These calculated values have been blurred a little, so none is exact.

For substitutional Sn on Si site 1 (1 Ge and 3 Si neighbors) in layer 3 of the a-Ti0.50(Si,Ge)0.50/Si0.5Ge0.5 interface (sample 13), approximate HSE06 with spin–orbit coupling gives the segregation energy from the bulk as 0.5 eV.
Turning to a nearest-neighbor Mg(Al)–v(Al) pair in theta-Al2O3 (remark: Mg_Al–v_Al(-3) may not be converged; Mg_Al–v_Al(-4) may not be converged; Mg_Al–v_Al can rearrange into a lower defect), the approximate r2SCAN transition level above valence band (-3/-4) amounts to about 2.16 eV.
The valence offset (film less substrate) obtained with approximate r2SCAN+rVV10 with HSE06 band edges for ScNiSb(100) covered by PbZrO3(001) is -3.13 eV.
Approximate HSE06 binding energy (positive if they attract) (between neutral defects) for a nearest-neighbor Zn(Ga)–v(Ga) pair in zincblende GaP (remark: Zn_Ga–v_Ga(0) can rearrange into a lower defect; the host may rearrange around Zn_Ga–v_Ga(0); Zn_Ga–v_Ga can rearrange into a lower defect; v_Ga can rearrange into a lower defect): 0.78 eV.
When Si hopping between interstitial positions in orthorhombic YF3 (+4 charge state) (remark: 1 of the search's elastic bands or relaxations gave no result, which could hide a lower path) is treated with approximate r2SCAN, the upper bound on the migration barrier (in all three dimensions) is 2.3 eV.
We consider Cu migration by the vacancy mechanism in ZnSe (F-43m, zinc-blende, on Zn's site, paired with a vacancy of Zn, charge -2, unpaired electrons: 1), for which the approximate r2SCAN migration barrier (in all three dimensions) is 1.2 eV.
With the approximate r2SCAN functional, the lowest energy found relative to the nearest pair (charge +1, 4.54 Å apart) for a nearest-neighbor Nb(Hf)–Sn(Hf) pair in monoclinic HfO2 (P2_1/c) works out to 0.2 eV.
The approximate HSE06 value of the migration barrier (in all three dimensions) for Zn migration by the interstitial mechanism in Si (Fd-3m, diamond-cubic, charge +2) is about 0.1 eV.
The approximate r2SCAN+rVV10 with HSE06 band edges functional places the electron barrier from the lower sheet into the upper for WTeS on PtS2 at about 0.07 eV.
